ZrSe3 in P21/m, As_Se | ML-DD-RSH-CAM (remark: further charges may be stable) | (+/0) CTL above the VBM 0.15 eV
NaH in Aea2, Pd_Na | ML-HSE06 (remark: further charges may be stable) | (+/0) CTL above the VBM 2.09 eV
Ca3In2Si3O12 in Ia-3d, I_O | ML-DD-RSH-CAM (remark: further charges may be stable) | (+/0) CTL above the VBM 6.44 eV
CaSiO3 in P21/c, Cl_O | ML-r2SCAN with HSE06 band edges (remark: further charges may be stable) | (+/0) CTL above the VBM 5.24 eV
CaSnB2S6 in R-3, Bi_Sn | ML-HSE06 (remark: further charges may be stable) | (+/0) CTL above the VBM 0.70 eV
La2Cu2O2TeS in P4mm, Zr on La's site | ML-HSE06 (remark: further charges may be stable) | (+/0) CTL above the VBM 1.60 eV
Ca2AgBiS4 in Fmm2, La_Ca | ML-HSE06 (remark: further charges may be stable) | (+/0) CTL above the VBM 1.28 eV
AgBiSe2 in R-3m, Li_i | ML-HSE06 (remark: further charges may be stable) | (+/0) CTL above the VBM 0.71 eV
ZnC2H6 in P21/c, C vacancy | ML-HSE06 (remark: further charges may be stable) | (+/0) CTL above the VBM 1.55 eV
TiCr2SiNi2S8 in Cm, P_Cr | ML-r2SCAN+rVV10 with HSE06 band edges (remark: further charges may be stable) | (+/0) CTL above the VBM 0.83 eV
Cs2LiInAs2 in Cmce, Se_As | ML-r2SCAN+rVV10 with HSE06 band edges (remark: further charges may be stable) | (+/0) CTL above the VBM 1.40 eV
NaNpF4 in I41/amd, Cu_i | ML-r2SCAN with HSE06 band edges (remark: further charges may be stable) | (+/0) CTL above the VBM 3.00 eV